{"formula": "BaLa14Ca", "sg": "Amm2", "xc": "ML-DFT-r2SCAN", "Pugh ratio (K/G)": 1.6}
{"formula": "Ba3Al6O11(OH)2", "sg": "Pc", "xc": "ML-DFT-r2SCAN", "vl [km s⁻¹]": 5.9}
{"formula": "Y2Mg5LaB2", "sg": "P4/mbm", "xc": "ML-DFT-r2SCAN", "small-sphere absorption in water over the 400–700 nm range [μm²/μm³]": 22}
{"formula": "La2Cu7Mg3", "sg": "P2/m", "xc": "ML-DFT-r2SCAN", "spectral extent of optical hyperbolicity [eV]": 0.00}
{"formula": "YPd", "sg": "Cmcm", "xc": "ML-DFT-r2SCAN", "resistivity–mean free path product (ρλ) [×10⁻¹⁶ Ω m²]": 13}
{"formula": "BaAuSb3", "sg": "P21/m", "xc": "ML-r²SCAN+rVV10", "electrical resistivity times electron mean free path (ρ·λ) for transport along the best axis [×10⁻¹⁶ Ω m²]": 13}
{"formula": "Al5FeAgS9", "sg": "P2/m", "xc": "ML-DFT-r2SCAN", "equivalent Debye temperature for the first phonon frequency moment [K]": 482}
{"formula": "YCl3", "sg": "R-3", "xc": "ML-r²SCAN+rVV10", "vibrational free energy at 100 K [meV/atom]": 23}